Estimated by a model fitted to DFT

[ML-r²SCAN+rVV10] tetragonal Sr4As2O(001) covered by tetragonal RbAlF4(111): work of separation W_sep = 0.5 J/m^2
[ML-r²SCAN+rVV10] Hf(0001)/N-terminated Ta2N(−12−11) (remark: this method has passed no lab check, and failed one on pairs that react): work of separation W_sep = 4.89 J/m^2
[ML-r²SCAN+rVV10] cubic TmAu(111) covered by cubic LaMg(111): work of separation W_sep = 2.21 J/m^2
[ML-r²SCAN+rVV10] CoAl(110)/HfN(001) (remark: this method has passed no lab check, and failed one on pairs that react): work of separation W_sep = 3.13 J/m^2
[ML-r²SCAN+rVV10] tetragonal Nb5Se4(100) covered by cubic CoAl(111): work of separation W_sep = 2.28 J/m^2
[ML-r²SCAN+rVV10] hexagonal Hf(0001) covered by orthorhombic IrSi(101): work of separation W_sep = 4.59 J/m^2
[ML-r²SCAN+rVV10] tetragonal Pd4Se(100) covered by tetragonal Hf3Si2(100): work of separation W_sep = 5.16 J/m^2
[ML-r²SCAN+rVV10] tetragonal MnF2(100) covered by CaFe2O4-type SrY2O4(001): work of separation W_sep = 1.46 J/m^2
[ML-r²SCAN+rVV10] rhombohedral TiNb3O6(10-11) covered by tetragonal TiAl3(001) (remark: this method failed a lab check: work of separation): work of separation W_sep = 1.93 J/m^2
[ML-r²SCAN+rVV10] β-BaCu4S3(010) covered by α-Ti2Se(010) (remark: this method failed a lab check: work of separation): work of separation W_sep = 1.38 J/m^2
[ML-r²SCAN+rVV10] hcp Er(10-10) covered by cubic Laves phase YPt2(100): work of separation W_sep = 3.67 J/m^2
[ML-r²SCAN+rVV10] orthorhombic GeSe(100) covered by antifluorite Ir2P(111) (remark: this method failed a lab check: work of separation): work of separation W_sep = 1.57 J/m^2